# Predictions of a model fitted to DFT for possibly hypothetical materials (not calculations)

Q: What does ML-r²SCAN with hybrid band edges give for the amorphous Nb0.8Si0.2O1.75N0.44/4H-SiC insulator-semiconductor interface (remark: a learned potential made the glass; this method failed a lab check)?
A: The conduction band offset (Nb0.8Si0.2O1.75N0.44 relative to 4H-SiC) is -0.34 eV.

Task: estimate the ML-r²SCAN with hybrid band edges result for the amorphous Sm0.6Si0.4O1.7/gallium nitride insulator-semiconductor interface (remark: a learned potential made the glass; this method failed a lab check; 4f levels left out).
Answer: conduction band offset (Sm0.6Si0.4O1.7 relative to GaN) 2.42 eV

Task: estimate the ML-r²SCAN with hybrid band edges result for amorphous Ti0.5Zr0.5O1.45N0.36 on SiGe3 (remark: a learned potential made the glass; this method failed a lab check).
Answer: conduction band offset (Ti0.5Zr0.5O1.45N0.36 relative to SiGe3) 0.78 eV

Task: estimate the ML-r²SCAN with hybrid band edges result for the amorphous Si0.8Sc0.2O1.63N0.18/4H-SiC insulator-semiconductor interface (remark: a learned potential made the glass; this method failed a lab check).
Answer: conduction band offset (Si0.8Sc0.2O1.63N0.18 relative to 4H-SiC) 2.47 eV

Task: estimate the ML-r²SCAN with hybrid band edges result for amorphous B0.8Si0.2O1.6 on GaAs (remark: a learned potential made the glass; this method failed a lab check).
Answer: conduction band offset (B0.8Si0.2O1.6 relative to GaAs) 4.23 eV

Task: estimate the ML-r²SCAN with hybrid band edges result for the amorphous Y0.7Ca0.3O1.35/gallium nitride insulator-semiconductor interface (remark: a learned potential made the glass; this method failed a lab check).
Answer: conduction band offset (Y0.7Ca0.3O1.35 relative to GaN) 1.36 eV

Task: estimate the ML-r²SCAN with hybrid band edges result for the amorphous TaN0.65O1.52/single-layer molybdenum disulfide insulator-semiconductor interface (remark: a learned potential made the glass; this method failed a lab check).
Answer: conduction band offset (Ta1O1.52N0.65 relative to MoS2) 0.68 eV

Task: estimate the ML-r²SCAN with hybrid band edges result for the amorphous Si0.6Ho0.4N1.2/Ga2AsSb insulator-semiconductor interface (remark: a learned potential made the glass; this method failed a lab check; 4f levels left out).
Answer: conduction band offset (Si0.6Ho0.4N1.2 relative to Ga2AsSb) 1.92 eV

Q: What does ML-r²SCAN with hybrid band edges give for the amorphous Si0.1Hf0.9S2/gallium nitride insulator-semiconductor interface (remark: a learned potential made the glass; this method failed a lab check)?
A: The conduction band offset (Hf0.9Si0.1S2 relative to GaN) is 1.06 eV.

Task: estimate the ML-r²SCAN with hybrid band edges result for the amorphous Si0.7Nd0.3O1.85/4H-SiC insulator-semiconductor interface (remark: a learned potential made the glass; this method failed a lab check; 4f levels left out).
Answer: conduction band offset (Si0.7Nd0.3O1.85 relative to 4H-SiC) 2.15 eV

Q: What does ML-r²SCAN with hybrid band edges give for the amorphous Hf0.5Dy0.5O1.5N0.17/gallium nitride insulator-semiconductor interface (remark: a learned potential made the glass; this method failed a lab check; 4f levels left out)?
A: The conduction band offset (Hf0.5Dy0.5O1.5N0.17 relative to GaN) is 1.55 eV.

Q: What does ML-r²SCAN with hybrid band edges give for amorphous Nb1O1.52N0.65 on monolayer WSe2 (remark: a learned potential made the glass; this method failed a lab check)?
A: The conduction band offset (Nb1O1.52N0.65 relative to WSe2) is -0.67 eV.

Q: What does ML-r²SCAN with hybrid band edges give for the amorphous Ga0.5Si0.5O1.07N0.46/gallium antimonide insulator-semiconductor interface (remark: a learned potential made the glass; this method failed a lab check)?
A: The conduction band offset (Ga0.5Si0.5O1.07N0.46 relative to GaSb) is 1.56 eV.

Task: estimate the ML-r²SCAN with hybrid band edges result for the amorphous Zr0.2Sn0.8O2/4H-SiC insulator-semiconductor interface (remark: a learned potential made the glass; this method failed a lab check).
Answer: conduction band offset (Sn0.8Zr0.2O2 relative to 4H-SiC) -1.57 eV

Q: What does ML-r²SCAN with hybrid band edges give for the amorphous Ca0.7Y0.3O1.15/single-layer tungsten disulfide insulator-semiconductor interface (remark: a learned potential made the glass; this method failed a lab check)?
A: The conduction band offset (Ca0.7Y0.3O1.15 relative to WS2) is 2.96 eV.

Q: What does ML-r²SCAN with hybrid band edges give for the amorphous Y0.8Hf0.2O1.6/4H-SiC insulator-semiconductor interface (remark: a learned potential made the glass; this method failed a lab check)?
A: The conduction band offset (Y0.8Hf0.2O1.6 relative to 4H-SiC) is 0.10 eV.